Machine-learning estimates, not calculations

ML-estimated HSE06 hybrid DFT predicts that the (Nb_Ti–As_Ti) defect complex in anatase (titanium dioxide) (remark: shallow levels aren't counted) has a charge-state transition level (0/+2) referenced to the VBM of 3.26 eV.

surrogate HSE06 hybrid DFT predicts that the (v_Si–Ca_Si) defect complex in alpha-quartz silica (P3₂21) (remark: shallow levels aren't counted) has a charge-state transition level (−3/−2) referenced to the VBM of 5.55 eV.

ML-predicted HSE06 hybrid DFT predicts that the (Hᵢ–Ga_Ge) defect complex in zinc-blende SiGe (ordered mixed crystal) (remark: shallow levels aren't counted) has a charge-state transition level (−2/0) referenced to the VBM of 1.04 eV.

ML-predicted HSE06 hybrid DFT predicts that C on Hf's site next to Cu on Hf's site in HfZrO4 (Pc) (an ordered alloy) (remark: shallow levels aren't counted) has a charge-state transition level (−2/−1) referenced to the VBM of 1.94 eV.